RuGe2 (Pnnm), (100) surface
functional: ML-DFT (r2SCAN)
tensile surface stress τ averaged over in-plane directions: 1.08 N/m

hexagonal Cs₂Te₂ (P6̄2m, No. 189)
functional: ML-r2SCAN+rVV10
F_vib including zero-point energy at 600 K: -310 meV atom⁻¹